Values estimated by a neural network for materials that may not exist (not first-principles results):

Calculations on largely disordered AuTi on amorphous Al2O3 with ML-DFT-r2SCAN (remark: a learned potential made the glass; this method failed a lab check) yield an effective work function of 4.02 eV. With ML-r²SCAN+U, we obtain for strontium gallium vanadium oxide (Sr8GaV3O16) (space group C2/m) a hole effective mass m_h* of 5.7 mₑ. Calculations on Mg15Al3Hg3Pd8 intermetallic (space group P4/mmm) with ML-DFT-r2SCAN yield a formation energy per atom of -0.50 eV/atom. Calculations on a (001)-oriented surface of rubidium bismuth oxide (Rb4Bi2O5) (space group C2/c) (from the bulk band edges) with ML-r²SCAN+U yield an E_vac − E_VBM of 3.78 eV.